Output of a DFT surrogate (not first-principles results)

[ML-DFT (r2SCAN)] Mg4In3Sb (Pmma): free-carrier plasma frequency = 6.36 eV
[ML-DFT (r2SCAN)] Mn2CoPt (Pm): free-carrier plasma frequency = 2.96 eV
[ML-DFT (r2SCAN)] La6Ag2Ga (Immm): free-carrier plasma frequency = 1.71 eV
[ML-r2SCAN+rVV10] Bi3Sb (R3m): free-carrier plasma frequency = 1.69 eV
[ML-DFT (r2SCAN)] In10Ga15Bi5Te3Au2 (P4/mmm): free-carrier plasma frequency = 4.72 eV
[ML-DFT (r2SCAN)] Ba2PtPd3 (Fmmm): free-carrier plasma frequency = 2.11 eV
[ML-r2SCAN+rVV10] Hf4Th2Al3Te12 (C2): free-carrier plasma frequency = 1.81 eV
[ML-DFT (r2SCAN)] Ca4Rh3H12 (Im-3m): free-carrier plasma frequency = 4.15 eV
[ML-DFT (r2SCAN)] Ag5Cu4Al (P4/mmm): free-carrier plasma frequency = 7.86 eV
[ML-r2SCAN, from the Fermi surface] ScGaTe2Se2 (P-3m1): ⟨ħω_p⟩ = 2.56 eV
[ML-r2SCAN+rVV10] Mg2AlPbSe5 (R3m): free-carrier plasma frequency = 1.90 eV
[ML-DFT (r2SCAN)] Sc2PtAg (P-62m): free-carrier plasma frequency = 3.69 eV
[ML-DFT (r2SCAN)] LaNi2GaN (Cmcm): free-carrier plasma frequency = 3.16 eV
[ML-DFT (r2SCAN)] Sr8Y5Cu2Si4Au2 (Pmm2): free-carrier plasma frequency = 1.65 eV
[ML-DFT (r2SCAN)] Sr10Ca4Ga2Pt15 (Pmmm): free-carrier plasma frequency = 3.07 eV
[ML-DFT (r2SCAN)] LaMg2AuGe (I4mm): free-carrier plasma frequency = 3.99 eV
[ML-DFT (r2SCAN)] Cu2ZnGe2 (P-43m): free-carrier plasma frequency = 7.16 eV
[ML-DFT (r2SCAN)] Nb3Rh3Pd2 (Pmmm): free-carrier plasma frequency = 4.50 eV
[ML-DFT (r2SCAN)] Ba2La3SnPt9Rh (Amm2): free-carrier plasma frequency = 2.56 eV
[ML-DFT (r2SCAN)] Cr2RuRh12W (R-3m): free-carrier plasma frequency = 4.89 eV
[ML-DFT (r2SCAN)] Ba6Ho5Sb5 (Fmm2): free-carrier plasma frequency = 1.44 eV
[ML-DFT (r2SCAN)] Sc12Mn5In (Immm): free-carrier plasma frequency = 1.41 eV
[ML-DFT (r2SCAN)] Mn2Cu13Pd2 (P-6m2): free-carrier plasma frequency = 4.83 eV
[ML-DFT (r2SCAN)] Dy5Fe2C6 (R-3m): free-carrier plasma frequency = 1.52 eV